* amorphous Zr78Na22 oxide: ML-r²SCAN+rVV10 (remark: a learned potential made the glass) gravimetric density 5.0 g/cm^3
* amorphous Mo40B17Ta19Co24: ML-r²SCAN (remark: a learned potential made the glass) gravimetric density 11.1 g/cm^3